glassy As-Se-Sb-Te (27 at.% Se, 18 at.% Sb and 8 at.% Te, balance As); ML-DFT (r2SCAN) (remark: a learned potential made the glass); static dielectric constant: 21.3
Fm-3m K2Te(110) grown on R-3m KErTe2(10-11); ML-r²SCAN+rVV10 (remark: this method failed a lab check); interface separation energy: 0.44 J/m²
(11-20) Ag3 Pt1 Zn12 Zr8 surface in P321; ML-DFT (r2SCAN); work function φ: 4.09 eV
MoRu7 in P-6m2; ML-DFT (r2SCAN) (remark: without LO-TO splitting); highest-frequency Γ mode without LO–TO splitting: 251 cm^-1
Mo2O4(P2O7) in Pnma, N on O's site, in the growth that favours it most; ML-r²SCAN with HSE06 band edges (remark: further charges may be stable); formation energy (EF = Eg/2): 4.24 eV
HfNi2Ga on GaN(0001); ML-r²SCAN with HSE06 band edges (remark: this method failed a lab check); n-type Schottky barrier height: 0.59 eV
4H SiC(11-20)/R-3m Sr3P2O8(0001) stack; ML-r²SCAN+rVV10 with HSE06 band edges; hole barrier from SiC into Sr3P2O8: 3.49 eV
Ag12 Cu3 F21 Y1 in Immm; ML-DFT (r2SCAN); effective mass (holes): 7.2 m₀
RhAlNiRu in Pmmm; ML-DFT (r2SCAN); plasma frequency: 4.82 eV
As2 Mn3 O2 Sr2 in P4/mmm; ML-SCAN; predicted energy band gap: 0.26 eV
Mg2SnSiP4 in I-4, Sb on Sn's site, in the growth that favours it most; ML-r²SCAN with HSE06 band edges (remark: further charges may be stable); formation energy (EF = Eg/2): 0.98 eV
Mo9Ge in I41/a, Ge and Mo on each other's sites, charge: 0; ML-DFT (r2SCAN); antisite pair formation energy (nearby sites): 1.47 eV
ordered Ga0.25Al0.75N in Pmn2_1, Si(Ga); ML-hybrid DFT (HSE06) (remark: further charges may be stable); E(0/+1) - E_VBM: 4.96 eV
Si2 V1 W1 in P2_1/m; ML-DFT (r2SCAN); predicted energy band gap: 0.00 eV
Cu in Fm-3m, Al as a dilute alloying solute; ML-DFT (r2SCAN); heat of solution with respect to the pure elemental solute: -0.76 eV
(11-26) La3 N1 Zn1 surface in R-3c; ML-DFT (r2SCAN); work function φ: 2.46 eV
S1 Te2 Y2 in R-3m, H(i); an ML model of the study of a defect (r²SCAN+rVV10, against HSE06's band edges) (remark: further charges may be stable); defect formation energy for a midgap Fermi level, minimized over the allowed atomic chemical potentials: 1.43 eV
MgS0.125Se0.0625Te0.8125/Zn0.0625Cd0.9375Te interface on CdTe(110); ML-HSE06 + SOC (remark: this method failed a lab check); electron barrier from MgS0.125Se0.0625Te0.8125 into Zn0.0625Cd0.9375Te: -0.63 eV
Na3PO4 in I-42m, Na migration by the vacancy mechanism, charge: 2, path: the easiest; ML-HSE06 on a learned potential's paths; migration energy barrier: 0.32 eV
Ba1 Ca2 O6 W1 in P2_1/c; an ML model of an optimally tuned hybrid with spin-orbit coupling; predicted energy band gap: 5.15 eV
Bi(0001)/orthorhombic perovskite-type LaScO3(100) interface; ML-r²SCAN+rVV10 (remark: this method failed a lab check); work of interfacial separation per unit area: 0.40 J/m²
Cr1 Ga1 Ru2 in Fm-3m; ML-DFT (r2SCAN); plasma frequency: 3.03 eV
Fm-3m Pd(100) on P41212 TeO2(100); ML-r²SCAN+rVV10 with HSE06 band edges (remark: this method failed a lab check); n-type Schottky barrier height: 2.08 eV
glassy Si-Zn-Ge-In-O (cation ratio Si:Zn:Ge:In = 60:23:11:6); ML-r²SCAN+rVV10 (remark: a learned potential made the glass); material density: 3.19 g/cc